# A fitted model's guesses for possibly hypothetical materials (not calculations)

crystal	space group	case	method	remark	result
amorphous Te60Ir40 oxide	-	-	ML-r²SCAN+rVV10	a learned potential made the glass	Young's modulus 52.6 GPa
cubic ScAs(100)/rhombohedral La4Ti3O12(0001) interface	-	-	ML-r²SCAN+rVV10 with HSE06 band edges	this method failed a lab check	electron barrier 0.66 eV
NdFe3GeB (20-21) surface	P6/mmm, #191	-	ML-DFT-r2SCAN	-	work function 3.70 eV
MgZn2Te3	Cc, #9	cobalt-for-zinc substitution	ML-DFT-HSE06	further charges may be stable	transition level above valence band (0/-1) 1.79 eV
monoclinic MoO2(10-1)/monoclinic HfSe3(001) interface	-	-	ML-r²SCAN+rVV10 with HSE06 band edges	this method failed a lab check	electron barrier 0.55 eV
I4/mmm Sr2TiO4(001) on I4/mmm Ca4As2O(001)	-	-	ML-r²SCAN+rVV10 with HSE06 band edges	-	valence offset (film less substrate) -2.83 eV
Rb2Mg7Te8 (001) surface	P-4m2, #115	-	ML-DFT-r2SCAN	-	ionization potential 2.63 eV
Tl2CaO2	P-3m1, #164	-	ML-r²SCAN+rVV10	-	predicted band gap 1.55 eV